Machine-learning estimates, not calculations

We ran ML-estimated HSE06 on Mn on Al's site next to Zr on Al's site in α-Al2O3 (space group R-3c) (remark: shallow levels aren't counted) and found that its thermodynamic +1/0 level above the valence band is 2.91 eV.
We ran surrogate HSE06 on a nearest-neighbor pair of Zr at a Zn site and La substituting for Zn in B4 ZnO (remark: shallow levels aren't counted) and found that its depth of the +3/+2 level below the CBM is 0.24 eV.
When H at an interstitial site directly beside P at a site normally held by Ga in wurtzite GaN is calculated with surrogate HSE06 (remark: shallow levels aren't counted), the depth of the +3/+1 level below the CBM is 1.63 eV.
We ran ML-estimated HSE06 on an extra, interstitial Li atom paired with interstitial Mn in 4H-SiC (remark: shallow levels aren't counted) and found that its 0/-1 level below the conduction band minimum is 0 eV.
We ran surrogate HSE06 on C at an interstitial site with substitutional W on the Hf site as its nearest neighbour in monoclinic HfO2 (space group P21/c) (remark: shallow levels aren't counted) and found that its position of the 0/-1 level above the VBM is 3.61 eV.
When the F_O-Re_Zr complex in monoclinic ZrO2 (space group P21/c) is calculated with estimated HSE06 (remark: shallow levels aren't counted), the ε(-1/-2) referenced to the valence band edge is 5.21 eV.
When Cl occupying one N site in the first coordination shell of As at a site normally held by N in wurtzite AlN is calculated with ML-predicted HSE06 (remark: shallow levels aren't counted), the +2/0 level relative to the VBM is 4.66 eV.
When the 1NN complex of Fe at an interstitial site with the Co-on-C substitution in C (space group Fd-3m) is calculated with ML-estimated HSE06, the binding energy (positive if they attract) (Fermi level at mid-gap) is 2.4 eV.